compound  space group  theory  direct-transition absorption onset at α = 1 × 10⁴ cm⁻¹ [eV]
Si2SnP12Pd4  P1, #1  ML-r2SCAN shifted to the HSE06 gap  1.13
C10H22O2Cu  P-1  ML-r2SCAN+rVV10 shifted to the HSE06 gap  4.64
CoTb2TiO6  P4mm, #99  ML-r2SCAN+U shifted to the HSE06 gap  3.72
Cs2AlZrS5  Cmc21, #36  ML-r2SCAN shifted to the HSE06 gap  1.75
ordered SnTe0.75Se0.25  Pm, #6  ML-r2SCAN+rVV10 shifted to the HSE06 gap  0.85
Sn2(O2)F2  C2/m, #12  ML-r2SCAN shifted to the HSE06 gap  3.60
SnBr4  C2/c, #15  ML-r2SCAN+rVV10 shifted to the HSE06 gap  3.46
Tl4Ge2Se3O14  P-1, #2  ML-r2SCAN shifted to the HSE06 gap  4.59
Rb4GeSe4  P-421m, #113  ML-r2SCAN+rVV10 shifted to the HSE06 gap  3.09
Ac4H16Cl6N2Ti  Pnnm, #58  ML-r2SCAN+rVV10 shifted to the HSE06 gap  3.00
Ca2ThO4  Pbam, #55  ML-r2SCAN shifted to the HSE06 gap  5.65
Co2AsPb31Se36  I222, #23  ML-r2SCAN+rVV10 shifted to the HSE06 gap  1.22
SrNb2O6  C2221  ML-r2SCAN shifted to the HSE06 gap + spin-orbit coupling  4.42
Si16H16O14U  P-1, #2  ML-r2SCAN+rVV10 shifted to the HSE06 gap  2.90
Li2Eu2NiGe2Cl12  P1  ML-r2SCAN+rVV10 shifted to the HSE06 gap  2.19
C11H9AgFN3S  P-1, #2  ML-r2SCAN+rVV10 shifted to the HSE06 gap  3.62
Li3MgNi3Mo3Pb2O12  I-4m2  ML-r2SCAN+U shifted to the HSE06 gap  1.65
SrCa6O(VO4)4  R-3m  ML-r2SCAN shifted to the HSE06 gap  4.90
CsEuZnO3  Pc  ML-r2SCAN shifted to the HSE06 gap  2.96
FrLiZnTe2  I-4m2, #119  ML-r2SCAN+rVV10 shifted to the HSE06 gap  2.42
Pb2MgPaS5  Cmc21, #36  ML-r2SCAN+rVV10 shifted to the HSE06 gap  2.00
InGaHgS2O2  I-4  ML-r2SCAN shifted to the HSE06 gap + spin-orbit coupling  1.83
KRb2TiO4  Immm  ML-r2SCAN shifted to the HSE06 gap  3.70
SrZn5As4  P-3m1, #164  ML-r2SCAN shifted to the HSE06 gap  1.33
SrEuPRuO7  C2/m, #12  ML-r2SCAN shifted to the HSE06 gap  1.77
MgZrMoS6  P42nm, #102  ML-r2SCAN shifted to the HSE06 gap  1.15
Ag9WSe3N5O16  P213, #198  ML-r2SCAN+rVV10 shifted to the HSE06 gap  3.08
KMg2MnH6  Fm-3m, #225  ML-r2SCAN shifted to the HSE06 gap  3.94
SnW(PO4)3  R3c  ML-r2SCAN+U shifted to the HSE06 gap  2.32
Ba2CdUO6  Fm-3m, #225  ML-r2SCAN shifted to the HSE06 gap  4.68
Ca4Pr3YMn4Cr4O24  P-1, #2  ML-r2SCAN+U shifted to the HSE06 gap  1.75
K2ScTaTeO8  P1, #1  ML-r2SCAN shifted to the HSE06 gap  5.06